Machine-learning estimates, not calculations

ML-HSE06 hybrid DFT gives Fe on B's site next to Mg on B's site in BN [F-43m] an association energy (positive means attraction) for (Fe$_\text{B}$-Mg$_\text{B}$)$^{-}$ formed from Fe$_\text{B}^{0}$ + Mg$_\text{B}^{-}$ of 0.21 eV.

ML-predicted HSE06 hybrid DFT gives a Cd$_\text{Hf}$-Li$_\text{Hf}$ pair in monoclinic hafnium oxide an association energy (positive means attraction) for (Cd$_\text{Hf}$-Li$_\text{Hf}$)$^{3-}$ formed from Cd$_\text{Hf}^{2-}$ + Li$_\text{Hf}^{-}$ of 0.33 eV.

ML-HSE06 hybrid DFT predicts that a B$_\text{Ga}$-Hf$_\text{Ga}$ pair in α-gallium nitride has an association energy (positive means attraction) for E$_F$ at midgap of 0.16 eV.

surrogate HSE06 hybrid DFT gives Mn on Si's site next to Ti on C's site in 3C-SiC [F-43m] an association energy (positive means attraction) for neutral defects of 0.95 eV.